Machine-learning estimates, not calculations

[ML-predicted HSE06] β-Ga2O3 (C2/m), Sr in place of one Ga atom beside Si substituting for Ga: binding energy (positive if they attract) (Si_Ga(+1) + Sr_Ga(-1) → Si_Ga–Sr_Ga(0)) = 0.56 eV
[ML-HSE06] low quartz (SiO2), Hf_Si-Na_Si complex: binding energy (positive if they attract) (Hf_Si(0) + Na_Si(0) → Hf_Si–Na_Si(0)) = 1.21 eV
[ML-HSE06] wurtzite GaN (P63mc), Re_Ga-Cu_i complex: energy released by the reaction Re_Ga(+1) + Cu_i(+1) → Re_Ga–Cu_i(+2) = 0.1 eV
[ML-predicted HSE06] baddeleyite-type HfO2, P on O's site next to interstitial Fe: binding energy (positive if they attract) (Fermi level at the conduction band's bottom) = 0.35 eV
[ML-predicted HSE06] BN (F-43m), nearest-neighbour pair of the Si_B substitutional defect and Sn on the B sublattice: complex binding energy with E_F at the valence band's top = -0.95 eV
[surrogate HSE06] 4H-SiC (P63mc), As_Si substitution next to substitutional In on the C sublattice: binding energy for E_F pinned at mid-gap = 0.97 eV
[estimated HSE06] 2H-WSe2 (P63/mmc), single Na atom replacing W immediately neighbouring substitutional I on the Se site: binding energy (positive if they attract) (I_Se(+1) + Na_W(-1) → I_Se–Na_W(0)) = 1.08 eV
[ML-HSE06] antiferrodistortive SrTiO3, nearest-neighbour pair of the Ti vacancy and Sn on the Ti sublattice: equilibrium binding energy at the conduction band's bottom = -0.11 eV
[ML-estimated HSE06] rutile SnO2, substitutional Al on the Sn site in the first coordination shell of C occupying one O site: binding energy (positive if they attract) (Fermi level at the conduction band's bottom) = 0.61 eV
[ML-HSE06] crystalline InGaZnO4, with Ga and Zn ordered in rows, Na_Ga-Nb_Ga complex: association energy for Na_Ga(-1) + Nb_Ga(+2) → Na_Ga–Nb_Ga(+1) = 1.11 eV
[surrogate HSE06] beta-Si3N4, P_N-Ti_Si pair: complex binding energy for total charge -1 = 0.16 eV
[ML-estimated HSE06] wurtzite ZnO, nearest-neighbour pair of interstitial Fe and substitutional Cu on the Zn site: stabilization energy of the pair in Cu_Zn(0) + Fe_i(+3) → Cu_Zn–Fe_i(+3) = 0.59 eV
[surrogate HSE06] monoclinic ZrO2, Ag on Zr's site next to interstitial Cr: binding energy evaluated at the conduction band's bottom = 0.27 eV
[ML-predicted HSE06] α-Al2O3, substitutional As on the O sublattice paired with substitutional C on the O sublattice: defect-pair binding energy for As_O(+1) + C_O(+2) → As_O–C_O(+3) = 3.26 eV
[ML-estimated HSE06] C (Fd-3m), Be atom at an interstitial site beside Cd in place of one C atom: binding energy for all-neutral constituents = 4.64 eV
[surrogate HSE06] ceria (CeO2) (Fm-3m), H_i defect next to the B-on-Ce substitution: binding energy of the pair in charge state -2 = 1.63 eV
[estimated HSE06] zinc-blende GaP (F-43m), complex of a Mg_Ga substitution and an O atom occupying a P site: energy gain upon Mg_Ga(-1) + O_P(-1) → Mg_Ga–O_P(-2) = 0.51 eV
[surrogate HSE06] zircon-type ZrSiO4, one La atom in place of a host Zr atom directly beside Ga occupying one O site: binding energy, neutral complex from neutral partners = 3.61 eV
[surrogate HSE06] Hf0.5Zr0.5O2 in hafnia's polar orthorhombic form, with Hf and Zr in alternate (001) planes, 1NN complex of the Y-on-Hf substitution with the Fe-on-Zr substitution: binding energy (positive if they attract) (between neutral defects) = 0.62 eV
[ML-estimated HSE06] bixbyite In2O3, interstitial C directly beside Fe substituting for In: binding energy of the +3 complex = 2.01 eV
[ML-estimated HSE06] germanium, Fe interstitial paired with an extra, interstitial Li atom: binding energy at E_F = the conduction band's bottom = 0.19 eV
[surrogate HSE06] cubic Sc2O3 (Ia-3), Te_O-Zr_Sc complex: binding energy of the +5 complex = -0.86 eV